Machine-learning estimates, not calculations

Q: What does ML-estimated r²SCAN+rVV10 give for Mg(0001) on Li2CO3(001) (zabuyelite structure) (remark: this method failed a lab check: a work of adhesion's change between two substrates)?
A: The W_sep is 0.3 J/m^2.

Task: estimate the ML-estimated r²SCAN+rVV10 result for In4Sn3O12(001) with a Cu2SiS3(010) overlayer.
Answer: W_sep 1.6 J/m^2

Task: estimate the ML-estimated r²SCAN+rVV10 result for R3m NiS(11-20) on P-3m1 Ni2In3(0001).
Answer: W_sep 1.63 J/m^2

Task: estimate the ML-estimated r²SCAN+rVV10 result for CdF2(110) covered by Be(0001) (remark: this method failed a lab check: a work of adhesion's change between two substrates).
Answer: W_sep 1.3 J/m^2

Q: What does ML-estimated r²SCAN+rVV10 give for BaCl2(100) with a MgWO4(010) overlayer?
A: The W_sep is 0.55 J/m^2.

Q: What does ML-estimated r²SCAN+rVV10 give for RbSmO2(10-14) with a hexagonal CdS(10-10) overlayer?
A: The W_sep is 0.64 J/m^2.

Task: estimate the ML-estimated r²SCAN+rVV10 result for InTaO4(11-1) with a LiZnN(100) overlayer.
Answer: W_sep 1.14 J/m^2

Q: What does ML-estimated r²SCAN+rVV10 give for I41/amd Mg2NF(001) on Pm-3m Ca3PN(100)?
A: The W_sep is 0.82 J/m^2.

Q: What does ML-estimated r²SCAN+rVV10 give for Si(100) with a KErS2(0001) overlayer?
A: The W_sep is 0.36 J/m^2.

Task: estimate the ML-estimated r²SCAN+rVV10 result for InNbO4(010) with a ScGe(001) overlayer (remark: this method failed a lab check: work of separation).
Answer: W_sep 2.25 J/m^2

Task: estimate the ML-estimated r²SCAN+rVV10 result for Al(110) with a MgPd(110) overlayer.
Answer: W_sep 2.27 J/m^2

Q: What does ML-estimated r²SCAN+rVV10 give for TiO(001) with a TbHg(110) overlayer?
A: The W_sep is 2.48 J/m^2.

Task: estimate the ML-estimated r²SCAN+rVV10 result for CaCO3(10-14) with a SbI3(01-12) overlayer.
Answer: W_sep 0.29 J/m^2

Task: estimate the ML-estimated r²SCAN+rVV10 result for Cu2CdGeSe4(001) with an Y3Ge5(001) overlayer (remark: this method failed a lab check: work of separation).
Answer: W_sep 1.06 J/m^2

Q: What does ML-estimated r²SCAN+rVV10 give for SnO(001) with a hexagonal GaN(10-10) overlayer?
A: The W_sep is 0.56 J/m^2.

Q: What does ML-estimated r²SCAN+rVV10 give for Fd-3m ScNi2(110) on P63/mcm Zr5Ge3(10-10)?
A: The W_sep is 3.57 J/m^2.

Q: What does ML-estimated r²SCAN+rVV10 give for BaZrN2(001) with a BaMoO3(110) overlayer (remark: this method failed a lab check: work of separation)?
A: The W_sep is 0.71 J/m^2.

Task: estimate the ML-estimated r²SCAN+rVV10 result for Ru(0001) with a NbIr(101) overlayer.
Answer: W_sep 5.07 J/m^2

Q: What does ML-estimated r²SCAN+rVV10 give for brookite-structured TiO2(110) covered by Sc(0001) (remark: this method failed a lab check: a work of adhesion's change between two substrates)?
A: The W_sep is 3.55 J/m^2.

Q: What does ML-estimated r²SCAN+rVV10 give for ScRh3(100) with a LaCu2(10-11) overlayer?
A: The W_sep is 3.73 J/m^2.

Q: What does ML-estimated r²SCAN+rVV10 give for YMg(110) with a Pt5Se4(001) overlayer?
A: The W_sep is 2.95 J/m^2.

Q: What does ML-estimated r²SCAN+rVV10 give for HoTl(100) with a Co2FeAl(100) overlayer?
A: The W_sep is 3.69 J/m^2.

Q: What does ML-estimated r²SCAN+rVV10 give for PtSi(100) with a TaNi2(001) overlayer?
A: The W_sep is 4.07 J/m^2.

Task: estimate the ML-estimated r²SCAN+rVV10 result for Bi2Sn2O7(110) with a Cu2SiSe3(010) overlayer.
Answer: W_sep 0.92 J/m^2

Q: What does ML-estimated r²SCAN+rVV10 give for VN(110) covered by La(111) (remark: this method has passed no lab check, and failed one on pairs that react)?
A: The W_sep is 3.21 J/m^2.

Q: What does ML-estimated r²SCAN+rVV10 give for K2PdCl4(111) with a CoSn(10-10) overlayer (remark: this method failed a lab check: work of separation)?
A: The W_sep is 1.12 J/m^2.

Task: estimate the ML-estimated r²SCAN+rVV10 result for Zr(10-11) with an AlB2-type YSi2(10-10) overlayer.
Answer: W_sep 3.68 J/m^2

Q: What does ML-estimated r²SCAN+rVV10 give for MgGeP2(110) with a perovskite CaSnO3(100) overlayer?
A: The W_sep is 1.51 J/m^2.

Task: estimate the ML-estimated r²SCAN+rVV10 result for Fm-3m Ca(100) on Pa-3 FeS2(100) (remark: this method failed a lab check: work of separation).
Answer: W_sep 3.77 J/m^2

Task: estimate the ML-estimated r²SCAN+rVV10 result for Pt(001) on Sr-ended SrHfO3(010) (orthorhombic perovskite structure) (remark: this method failed a lab check: a work of adhesion's change between two substrates).
Answer: W_sep 1.5 J/m^2

Q: What does ML-estimated r²SCAN+rVV10 give for Mo-terminated Mo3Si(001) covered by Mg(0001) (remark: this method has passed no lab check, and failed one on pairs that react)?
A: The W_sep is 2.23 J/m^2.

Q: What does ML-estimated r²SCAN+rVV10 give for P42/mnm ZnF2(101) on Cmc21 Al4CO4(010)?
A: The W_sep is 2.05 J/m^2.